{"formula": "PtTe2 on AlP(110)", "xc": "ML-DFT (r2SCAN)", "interface energy [J/m²]": 0.74}